ML-r2SCAN with HSE06 band edges predicts that N on Te's site in Y2O2Te (space group I4/mmm) (in the growth that favours it most) (remark: further charges may be stable) has a defect formation energy E^f for a mid-gap Fermi level of 2.29 eV.